Output of a DFT surrogate for possibly hypothetical materials.

crystal; space group; theory; result
Sr4Sc3MnSi5Pt5; P-6m2; ML-DFT-r2SCAN; compression modulus 87 GPa
ThMnGeO6; P-31m; ML-r²SCAN+U; conduction-band effective mass 5.9 m0